A fitted model's guesses for real and hypothetical materials

compound  symmetry  theory  Im ε$_{inter}$ at ħω = 2 eV
molybdenum indium boride MoInB  Cmcm, #63  ML-r2SCAN meta-GGA  21.3
Sc-Cr-Mn compound Sc$_3$CrMn$_2$  P4/mmm, #123  ML-r2SCAN meta-GGA  11.0
magnesium platinum gallium germanide Mg$_4$Pt$_2$GaGe  C2/m, #12  ML-r2SCAN meta-GGA  20.0
Ag4 N2 Se1  C2/m, #12  ML-r2SCAN meta-GGA  7.9
Au2 Cu1 Hf1 Tm3 Zn2  Amm2, #38  ML-r2SCAN meta-GGA  18.5
Y-Mg-Ag-In compound Y$_2$MgAg$_2$In$_3$  Cm, #8  ML-r2SCAN meta-GGA  21.7
Ca-Zn-Ga compound Ca$_3$Zn$_2$Ga$_2$  C2/m, #12  ML-r2SCAN meta-GGA  12.3
PtPd3Sb2  C2/m  ML-r2SCAN meta-GGA  17.6
Ca-Tm-Ga-Ni compound CaTm$_3$Ga$_4$Ni$_3$  Pnma, #62  ML-r2SCAN meta-GGA  17.7
Sr-Ga-Sn compound Sr$_{11}$Ga$_4$Sn$_3$  Fm-3m, #225  ML-r2SCAN meta-GGA  16.9
Mg-Zn-In-Au compound Mg$_{15}$Zn$_3$In$_{15}$Au$_2$  P4/mmm, #123  ML-r2SCAN meta-GGA  16.2
Y-Ir-Mg compound YIrMg$_6$  P4/mmm, #123  ML-r2SCAN meta-GGA  13.6
molybdenum tin boride Mo$_5$Sn$_3$B  P6$_3$/mcm, #193  ML-r2SCAN meta-GGA  19.0
Ag-Zn compound Ag$_3$Zn$_5$  Cmcm, #63  ML-r2SCAN meta-GGA  20.8
manganese indium silicide Mn$_5$In$_2$Si  I4/mmm, #139  ML-r2SCAN meta-GGA  21.1
Pt5Cu4Ag  P4/mmm  ML-r2SCAN meta-GGA  16.1
Ca-Be-Al-Cr compound Ca$_3$Be$_4$Al$_{33}$Cr  I4/mmm, #139  ML-r2SCAN meta-GGA  32.9
Al1 Au4 Si1  C2/m, #12  ML-r2SCAN meta-GGA  22.6
Sr6MgCu  Amm2  ML-r2SCAN meta-GGA  5.18
Mg-Pd-Pt-Rh compound MgPd$_2$Pt$_2$Rh$_5$  P2/c, #13  ML-r2SCAN meta-GGA  23.8
V6SiAs  Pm-3  ML-r2SCAN meta-GGA  33.1
copper rhodium sulfide CuRh$_2$S$_4$  I4$_1$/amd, #141  ML-r2SCAN meta-GGA  12.7
Mo-Ir-Pd compound MoIr$_2$Pd  P4/mmm, #123  ML-r2SCAN meta-GGA  40.7
uranium niobium nitride UNb$_2$N$_3$  Immm, #71  ML-r2SCAN meta-GGA  20.3
Sc5RhF4  P4/mmm  ML-r2SCAN meta-GGA  7.7
Ir1 La2 Si12 Y2  I4/mmm, #139  ML-r2SCAN meta-GGA  24.0
Mg-Ti-Co-Ru compound Mg$_2$Ti$_2$CoRu  I422, #97  ML-r2SCAN meta-GGA  22.2
Al-Pd-In compound AlPd$_2$In$_5$  I4/mmm, #139  ML-r2SCAN meta-GGA  23.2
Al2 In1 La1 Mg3 Pt4  P6$_3$mc, #186  ML-r2SCAN meta-GGA  13.5
Pd-Th-Sn compound Pd$_2$ThSn  Pmmn, #59  ML-r2SCAN meta-GGA  18.7
Co3BaSnSe2  No. 166  ML-r2SCAN meta-GGA  12.4
scandium tantalum boride Sc$_2$TaB$_6$  P6/mmm, #191  ML-r2SCAN meta-GGA  15.3